Estimated by a model fitted to DFT

crystal, space group, system, method, remark, result
β-Ga2O3, -, Be_Ga-Mo_Ga pair, estimated HSE06, -, binding energy (positive if they attract) (Be_Ga(-1) + Mo_Ga(0) → Be_Ga–Mo_Ga(-1)) 0.09 eV
TiO2, -, "diffusing Mn interstitials carrying total charge +2, rutile", surrogate HSE06, -, migration barrier 0.95 eV
polar orthorhombic HfO2, -, complex of substitutional As on the O sublattice and substitutional Ta on the Hf sublattice, estimated HSE06, -, "complex binding energy, As_O(-1) + Ta_Hf(0) → As_O–Ta_Hf(-1) 0.63 eV"
4H-SiC, P63mc, W_Si-Li_i pair, ML-predicted HSE06, -, binding energy (Fermi level at the valence band's top) -0.61 eV
HfSiO4, I41/amd, Zn substituting for Hf beside a Ti_Hf substitution, ML-HSE06, -, neutral-state association energy 0.23 eV
diamond, -, N_C substitution paired with Pt on the C site, estimated HSE06, shallow levels aren't counted, (+1/0) level measured from the valence band maximum 1.82 eV
m-ZrO2, -, substitutional In on the Zr site paired with a single Co interstitial at nearest-neighbour distance, ML-estimated HSE06, shallow levels aren't counted, transition level for +1/0 relative to the VBM 2.94 eV
bixbyite In2O3, -, Al_In-Cu_i complex, ML-estimated HSE06, -, pair binding energy (Al_In(+1) + Cu_i(+2) → Al_In–Cu_i(+3)) 0.34 eV
rhombohedral LaAlO3, -, P on La's site next to Sr on La's site, estimated HSE06, shallow levels aren't counted, ε(-3/-4) referenced to the valence band edge 5.11 eV
zinc-blende GaAs, -, In on Ga's site next to interstitial O, ML-HSE06, -, complex binding energy for total charge 0 -0.05 eV
wurtzite AlN, -, nearest-neighbor pair of a Ca_Al substitution and an As_N substitution, surrogate HSE06, -, charge-conserving binding energy for As_N(+1) + Ca_Al(-1) → As_N–Ca_Al(0) 0.82 eV
zinc-blende ZnS, -, complex of Si replacing a Zn atom and a Co interstitial, estimated HSE06, shallow levels aren't counted, ε(0/-1) above the valence band maximum 3.23 eV
HfZrO4, Pc, "Ar migration by the interstitial mechanism, ordered ferroelectric, charge 0", ML-estimated HSE06, -, migration barrier 1.53 eV
InGaZnO4, P2/m, "vacant Zn site and the Ca_Zn substitutional defect on neighbouring sites, an ordered alloy", ML-estimated HSE06, -, "energy lowering upon pairing, Ca_Zn(0) + v_Zn(-2) → Ca_Zn–v_Zn(-2) 0.23 eV"
hexagonal GeO2, -, F on O's site next to interstitial Li, surrogate HSE06, shallow levels aren't counted, +2/0 ionization level above the VBM 3.18 eV
ZnSe, -, "Ga_int carrying total charge +3, zinc-blende", ML-predicted r2SCAN, -, rate-limiting migration barrier 1.27 eV